Estimates for ideal, clean interfaces

We ran ML-r2SCAN+rVV10 on a B35 CoSn (10-10)/tetragonal cadmium silicon arsenide (110) stack (remark: this method failed a lab check: work of separation) and found that its work of separation (WoS) is 1.98 J m⁻². When a bcc chromium (100)/cubic YMg (100) stack is calculated with ML-r2SCAN+rVV10, the work of separation (WoS) is 2.22 J m⁻². When Fm-3m DyH2(111) on P4/mmm MnIr(110) is calculated with ML-r2SCAN+rVV10, the work of separation (WoS) is 2.77 J m⁻². We ran ML-r2SCAN+rVV10 on a cubic iridium (111)/tetragonal CuAu (001) stack and found that its work of separation (WoS) is 4.21 J m⁻².